Calculated results with some random noise added

compound; space group; system; theory; remark; result
diamond cubic Si; Fd-3m; As at a site normally held by Si and S substituting for Si on neighbouring sites; approximate HSE06; -; binding energy of the pair in charge state 0 0.89 eV
wurtzite GaN; -; complex of a B atom occupying a Ga site and a C_N substitution; approximate HSE06; -; neutral binding energy 0.67 eV
zinc-blende ZnS; F-43m; Ag on Zn's site next to Cl on S's site; approximate HSE06; -; +1/0 level relative to the VBM 0.48 eV
rock-salt MgO; -; vacant Mg site as a nearest neighbour of F occupying one O site; approximate HSE06; -; (+1/0) level measured from the valence band maximum 0.21 eV
h-BN; P63/mmc; C at a site normally held by N immediately neighbouring the V_B defect; approximate HSE06; "C_N–v_B(+2) can rearrange into a lower defect; C_N–v_B can rearrange into a lower defect; v_B can rearrange into a lower defect"; complex binding energy for total charge +2 7.87 eV
monoclinic ZrO2; -; Cl on O's site next to N on O's site; approximate HSE06; Cl_O–N_O(+5) may not be converged; charge-conserving binding energy for Cl_O(+1) + N_O(+4) → Cl_O–N_O(+5) 0.23 eV
ZrSiO4; I41/amd; Y_Zr-H_i complex; approximate HSE06; -; energy gain upon Y_Zr(-1) + H_i(-1) → Y_Zr–H_i(-2) -0.02 eV
HfZrO4; Pc; C on the O sublattice next to the Sr-on-Hf substitution, an ordered alloy; approximate HSE06; -; defect-pair binding energy for C_O(-1) + Sr_Hf(-2) → C_O–Sr_Hf(-3) -0.61 eV
InGaAs2; P-4m2; interstitial Pt atoms with charge +1, ordered zinc-blende, unpaired electrons: 1; approximate r2SCAN; The search reached its limit of time before it had tried every likely hop, so a lower path is likelier than usual; long-range migration barrier (at least along [1 -1 0]) 0.4 eV
2H-MoS2; P63/mmc; complex of a N_S substitution and a tungsten atom occupying a molybdenum site; approximate HSE06; -; charge-conserving binding energy for N_S(-1) + W_Mo(0) → N_S–W_Mo(-1) 0.05 eV
β-Ga2O3; -; Ge_Ga substitution paired with Ge on the Ga site; approximate HSE06; at or just beyond a band edge in HSE06; transition level above valence band (+2/0) 4.18 eV
CaF2; Fm-3m; interstitial S atom [+2], fluorite-type; approximate HSE06; -; energy barrier for diffusion (excluding formation) (in all three dimensions) 1.1 eV
quartz-type GeO2; -; nearest-neighbour configuration of F substituting for O and one P atom in place of a host Ge atom; approximate HSE06; -; binding energy when E_F lies at the host's own trapped hole's level -0.54 eV
bixbyite In2O3; -; Ti on In's site next to interstitial O; approximate HSE06; -; distance of the +1/-1 level below the conduction band 1.15 eV
crystalline InGaZnO4, with Ga and Zn ordered in rows; -; N substituting for O paired with a vacancy on the Zn sublattice at nearest-neighbour distance; approximate HSE06; "N_O–v_Zn(+2) can rearrange into a lower defect; the host may rearrange around N_O–v_Zn(+2); the host may rearrange around N_O–v_Zn(+1); N_O–v_Zn can rearrange into a lower defect"; transition level above valence band (+2/+1) 1.93 eV
SrTiO3; I4/mcm; migration of interstitial S, tetragonal, charge 0; approximate r2SCAN; -; hopping barrier for long-range diffusion (in all three dimensions) 0.58 eV
beta-Si3N4; P63/m; 1NN complex of substitutional C on the N site with the H interstitial; approximate HSE06; -; binding energy (positive if they attract) (C_N(+1) + H_i(+1) → C_N–H_i(+2)) -1.07 eV
hafnon (HfSiO4); -; Y on Hf's site next to interstitial H; approximate HSE06; -; binding energy of the neutral pair 6.39 eV
diamond-cubic Ge; -; As on Ge's site next to S on Ge's site; approximate HSE06; at or just beyond a band edge in HSE06; (+1/-1) level measured from the valence band maximum 0.99 eV
orthorhombic YF3; -; interstitial Cr atom in the +3 charge state, unpaired electrons: 3; approximate r2SCAN; The lowest form's or the saddle's largest moves, in the smaller cell and then in HSE06, add up to over 0.8 Å, so HSE06's value is less sure; migration barrier (along [0 1 0]) 2.23 eV
HfO2; Pca21; 1NN complex of a vacant Hf site with the Zr-on-Hf substitution; approximate HSE06; "Zr_Hf–v_Hf can rearrange into a lower defect; v_Hf can rearrange into a lower defect"; binding energy (positive if they attract) (Zr_Hf(0) + v_Hf(-2) → Zr_Hf–v_Hf(-2)) 0.28 eV
wurtzite AlN; -; Li-on-Al substitution with Ti on the Al sublattice as its nearest neighbour; approximate HSE06; -; binding energy when E_F lies at mid-gap 1.2 eV
4H-SiC; -; P replacing a Si atom beside Cl on the C site; approximate HSE06; -; binding energy (positive if they attract) (Cl_C(-1) + P_Si(+1) + e⁻ → Cl_C–P_Si(-1)) 1.49 eV
zinc-blende InP; -; Se substituting for P immediately neighbouring the P-on-In substitution; approximate HSE06; -; transition level below conduction band (+2/+1) 1.13 eV